Machine-learning estimates, not calculations

formula & case & method & energy released by the reaction Cl_O(+1) + N_O(0) → Cl_O–N_O(+1) [eV] \\
\hline
θ-Al2O3 & N replacing an O atom beside Cl replacing an O atom & surrogate HSE06 & 0.13 \\